DyCr4AgSe2S6 (Pc) / ML-r2SCAN / phonon contribution to the Helmholtz free energy (T = 1000 K): -344 meV per atom
SnCoF4 (Cmc2_1) / ML-r2SCAN+U / phonon contribution to the Helmholtz free energy (T = 1000 K): -342 meV per atom